Machine-learned estimates follow: all values approximate what the named method would give, and none is a calculation or measurement. Some random noise has been added.

For a layer of cobalt (0001) on a substrate of X1 oxyorthosilicate-type lanthanum oxyorthosilicate (100) with 0.10 ML of Ti sandwiched between them (remark: not checked against measurements), the work of separation after relaxation at the ML-predicted DFT (r2SCAN) level of theory is 1.6 J/m².
Our ML-predicted r2SCAN+rVV10 estimate of the work of separation for the CuZn (110)/CuAl2-type dinickel boride (101) stack with a sheet density of 1.2e15 H atoms per cm² between the layers (remark: this method has passed no lab check, and failed one on pairs that react) is about 2.2 J/m².
The short answer is that the ML-predicted DFT (r2SCAN) interface segregation energy (referenced to the dopant inside the semiconductor, negative if the best interface site attracts it) for the RhSb (relaxed from COD 9009911)/silicon (001) interface with one Na atom in an interstitial position (remark: an idealized interface) is -1.4 eV.
For the binding energy (positive if they attract) (between neutral defects) of Li on Ge's site next to Zr on Si's site in zinc-blende SiGe (F-43m, an ordered alloy), ML-predicted hybrid DFT (HSE06) yields 2.9 eV.
For a system consisting of a defect pair of interstitial Li and a Mn substitutional in silicon, the ML-predicted hybrid DFT (HSE06) binding energy of the complex for neutral pair from neutral constituents (positive means attraction) is about 1.4 eV.
The binding energy of the complex (> 0 is attractive) for neutral pair from neutral constituents obtained with ML-predicted hybrid DFT (HSE06) for the Ag–Sb complex (Ag_i–Sb_Si) in zinc-blende silicon carbide is 0.1 eV.
Result for an interface holding 0.33 ML of C between antimony (0001) and X1 oxyorthosilicate-type lanthanum oxyorthosilicate (100) (remark: not checked against measurements), ML-predicted DFT (r2SCAN) level, work of separation (relaxed separated slabs minus the joined interface, per unit area, with the impurity on its preferred side): about 0.4 J/m².
